# Approximate values from a learned model (not calculations)

Sr23Hf4VO32 (Cmmm) was studied in ML-r²SCAN, where its modulus of rigidity equals 56 GPa. A (0001) slab of CsCeTe2 (R-3m) was studied in ML-r2SCAN+rVV10, where its E_surf equals 0.42 J m⁻².